Estimated by a model fitted to DFT

formula, theory, remark, work of separation W_sep [J/m2]
PtSe₂(0001) [P3̄m1] on Cr(111) [Im3̄m], ML-r2SCAN+rVV10, -, 2
InGaP₂(112) [P4̄m2] [zincblende (110)] on Ag₂SO₄(011) [Fddd], ML-r2SCAN+rVV10, -, 1.3
KO(010) [Cmce] on NaCl(110) [Fm3̄m], ML-r2SCAN+rVV10, -, 0.4
Pnma IrSi(101) on I4/mmm In(101), ML-r2SCAN+rVV10, -, 2
R32 Ni3S2(10-11) on P21/m Ir4Si5(001), ML-r2SCAN+rVV10, -, 2.1
MoP(0001) [P6̄m2] on IrO₂(100) [P4₂/mnm], ML-r2SCAN+rVV10, -, 4.6
Fd-3m LiGa(111) on P-3m1 SrMg2As2(0001), ML-r2SCAN+rVV10, this method failed a lab check: work of separation, 1.3
NdSe(100) [Fm3̄m] on NbB₂(101̄1) [P6/mmm], ML-r2SCAN+rVV10, -, 1.7
Nb(110) [Im3̄m] on TlAsS₂(001) [P2₁/c], ML-r2SCAN+rVV10, this method failed a lab check: work of separation, 3.3
Pt(110) [Fm3̄m] on Na₂PtO₂(010) [Immm], ML-r2SCAN+rVV10, this method failed a lab check: work of separation, 1.7
I4/mcm Fe2B(001) on Cmmm Ta5B6(010), ML-r2SCAN+rVV10, -, 7.2
NaI(100) [Fm3̄m] on P(010) [Cmce], ML-r2SCAN+rVV10, -, 0.3